Estimated by a model fitted to DFT

B4 ZnO, (C_Zn–Li_i) defect complex by estimated HSE06 (remark: shallow levels aren't counted) => charge-state transition level (1+/3+) referenced to the VBM 1.7 eV
2H-WSe2, (Ca_W–F_i) defect complex by ML-predicted HSE06 => binding energy of the complex (positive = bound) for Ca_W^{0} + F_i^{1-} → (Ca_W-F_i)^{1-} 0.92 eV
anatase TiO2 in I4_1/amd, (Ag_Ti–Al_Ti) defect complex by estimated HSE06 => binding energy of the complex (positive = bound) for Ag_Ti^{0} + Al_Ti^{1-} → (Ag_Ti-Al_Ti)^{1-} 0.46 eV
beta-Ga2O3 in C2/m, F on O's site next to Mn on Ga's site by surrogate HSE06 (remark: shallow levels aren't counted) => charge-state transition level (1+/2+) under the CBM 3.01 eV
alpha-Al2O3 in R-3c, (La_Al–Na_Al) defect complex by surrogate HSE06 (remark: shallow levels aren't counted) => charge-state transition level (2−/1−) referenced to the VBM 1.98 eV
alpha-quartz SiO2 in P3221, F on O's site next to interstitial C by ML-predicted HSE06 => binding energy of the complex (positive = bound) for F_O^{1+} + C_i^{1+} → (F_O-C_i)^{2+} -0.72 eV
monoclinic HfO2, (Sn_Hf–N_i) defect complex by ML-HSE06 (remark: shallow levels aren't counted) => charge-state transition level (2+/3+) referenced to the VBM 1.19 eV
Ge-I, (Vac_Ge–N_i) defect complex by ML-HSE06 (remark: shallow levels aren't counted) => charge-state transition level (2−/1−) referenced to the VBM 0.64 eV